Rough figures, taken from calculations and perturbed at random

Task: estimate the approximate HSE06 result for the Si_C substitutional defect next to the C interstitial in 4H-SiC (remark: Si_C–C_i(+2) has rearranged away from the named sites).
Answer: binding energy with the Fermi level at mid-gap 2.93 eV

Q: What does approximate HSE06 give for a complex of a single Sc atom replacing Hf and the F_i defect at nearest-neighbour separation in monoclinic HfO2 (P21/c) (remark: Sc_Hf–F_i can rearrange into a lower defect; F_i can rearrange into a lower defect)?
A: The binding energy with the Fermi level at mid-gap is 0.03 eV.

Q: What does approximate HSE06 give for an extra H atom between lattice sites immediately neighbouring the H_i defect in rhombohedral perovskite LaAlO3 (remark: at or just beyond a band edge in HSE06)?
A: The ε(0/-2) referenced to the valence band edge is 5.24 eV.

Q: What does approximate HSE06 give for a single N vacancy and a vacancy left by a missing Ga atom side by side in hexagonal GaN?
A: The complex binding energy for total charge +1 is 2.09 eV.